Estimates for ideal, clean interfaces

With ML-predicted r²SCAN+rVV10, we obtain for a HoTl (110)/Nb3Au (100) stack a work of separation per unit area of 2.99 J/m2. Calculations on a HfIr3 (100)/Nb5Se4 (110) stack with ML-predicted r²SCAN+rVV10 yield a work of separation per unit area of 2.89 J/m2. Calculations on a Pd3Te2 (021)/CaZn2P2 (0001) stack with ML-predicted r²SCAN+rVV10 (remark: this method failed a lab check: work of separation) yield a work of separation per unit area of 1.21 J/m2. Calculations on a MoSi2 (101)/ε-GaSe (0001) stack with ML-predicted r²SCAN+rVV10 (remark: this method failed a lab check: work of separation) yield a work of separation per unit area of 0.33 J/m2.